Values estimated by a neural network for known or invented materials.

[ML-HSE06] rhombohedral ZnSnO3 (space group No. 148), Li replacing Zn (Li_Zn) (remark: further charges may be stable): transition level ε(+/0) measured from the VBM = 0.3 eV